| Formula | Space group | Case | Theory | Remark | Result |
|---|---|---|---|---|---|
| Sr3Co6Si3Ir5N5(201) slab | P4/nmm | - | an ML model of the study of adsorption in HSE06+D4 (starting from r²SCAN's structures) | - | adsorption energy of hydrogen from HSE06 with the D4 dispersion correction -1.09 eV |
| CaZnF4(0001) slab | P-31c | from the bulk band edges | ML-r2SCAN meta-GGA | - | IP 8.89 eV |
| SrTiO3/Ba0.5Ca0.5Sn0.75Ti0.25O3 heterojunction, strained to KNb0.5Sb0.5O3 (001) | - | - | an ML model of a dielectric-dependent hybrid + SOC | this method failed a lab check | VBO (first layer relative to the second layer) 0.80 eV |
| Al7Se8 | P-3m1 | - | ML-r²SCAN+D4 | - | bulk modulus K 29.3 GPa |
| Sc4AgPdGa2 | R-3m | - | ML-r2SCAN meta-GGA | - | bulk modulus K 96 GPa |
| amorphous magnesium silicon titanium oxynitride (Si/(Mg+Si+Ti) = 0.43, Ti/(Mg+Si+Ti) = 0.04, N/(N+O) = 0.22) | - | - | ML-HSE06 hybrid DFT | a learned potential made the glass | predicted bandgap energy with band tails included 4.04 eV |
| P42/mnm CoGa3(100) on Fm-3m CaO(100) | - | - | ML-r²SCAN+rVV10 | this method failed a lab check | W_sep 1.02 J m-2 |
| SrSb3S3Br5 | R3m | - | ML-r²SCAN+rVV10 | - | effective mass (holes) 1.41 m0 |
| Be2AlSbTe2 | Cc | - | ML-r2SCAN meta-GGA | - | ion-clamped dielectric constant (r²SCAN) 8.2 |
| In0.25Ga0.75As0.8125P0.1875/AlGaSb (Al fraction 0.5) heterojunction, strained to AlAs (110) | - | - | ML-HSE06 + SOC | this method failed a lab check | VBO (first layer relative to the second layer) -0.94 eV |
| OsSe2S2 | P1 | temperature: 300 | ML-r2SCAN meta-GGA | - | lattice contribution to the thermal conductivity at room temperature (directional average, single isotope per element, r2SCAN + BTE) 9.1 W m-1 K-1 |
| Cu(IN3)(NTl) | Pnma | at T = 300 K | ML-r²SCAN+rVV10 | - | lattice contribution to thermal conductivity in the isotopically pure limit 0.95 W m-1 K-1 |